Estimates, from a fitted model

# ML-estimated band gap [eV]; ML-estimated Young modulus [GPa]
LaAgMgAs2 = 0.75, 91
Rb0.95K0.05Ga3Se5 = 2.60, 35.7
Sr2HIO5 = 4.01, 63
GaN0.94P0.06 = 3.03, 272
TbBa2InS5 (No. 36) = 2.87, 66
LiGeAgHgSe4 = 1.25, 38.7
RbEuPBr8 = 2.71, 15.5
CeF0.8Br2.2 = 3.69, 41.4
K6Mo6Se2S25 (No. 5) = 1.82, 22.3
Fe0.16Cr1.84O3 = 2.52, 267
CaNb2P2O11 = 3.51, 135
Ce0.8Gd0.2Cu3S3 = 1.33, 83
SrSnO2 = 2.38, 70
CsLiZnSe2 = 3.17, 45.2
YMnPO = 0.88, 104
Tb2FeS4 = 1.19, 84